Neural-network predictions for known or invented materials (not first-principles results)

[ML-HSE] C12H18P4O2 in C2/c: estimated band gap = 4.68 eV
[ML-HSE] Cs4Na4Mn3SbAs2 in Cmmm: estimated band gap = 1.02 eV
[ML-r²SCAN] N4PtSr6 in I4/mmm, (114) surface plane: work function = 2.29 eV
[an ML model of the study of a defect (r2SCAN, against HSE06's band edges)] AlF3 in Cmcm, interstitial H (remark: further charges may be stable): defect's formation energy in mid-gap, under the growth that favours it = 1.89 eV
[ML-r²SCAN] Ba3P3Pt2 in Cmcm, (021) surface plane: surface energy = 0.61 J/m2
[ML-r2SCAN+rVV10] Cr(110)–1L-Sb2Te3 interface: unrelaxed work of separation = 3.34 J/m²
[ML-r²SCAN] CrGa3 in I41/acd: estimated band gap = 0.00 eV
[ML-r²SCAN] Mn3Ir/amorphous HfSiO4 gate stack (remark: a learned potential made the glass): unrelaxed work of separation = 1.42 J/m²
[ML-r2SCAN+U] columbite-type nickel(II) niobate, (211) surface plane: surface energy = 1.17 J/m2
[ML-HSEsol] LiSm2Te5Y in C2/c (remark: without LO-TO splitting): top optical phonon = 246 cm-1
[ML-r²SCAN] largely disordered AuLa/amorphous SiO2 gate stack (remark: a learned potential made the glass): unrelaxed work of separation = 2.63 J/m²
[ML-r²SCAN] AlEuO12Sc3Y3 in P21: electronic permittivity = 4.35
[ML-HSE] Ag2S2Se2SnZn in C2: electronic permittivity = 6.75
[ML-r²SCAN] glassy (Ta2O5)0.569(Nb2O5)0.266(SiO2)0.165 (remark: a learned potential made the glass): static dielectric constant = 18.0
[ML-r2SCAN+U, with HSE06's ε∞] CoNb2O8Sn in Cmmm: static permittivity = 52.0
[ML-r²SCAN] crystalline W3ZrN4 on amorphous ZrO2 (remark: a learned potential made the glass): unrelaxed work of separation = 1.60 J/m²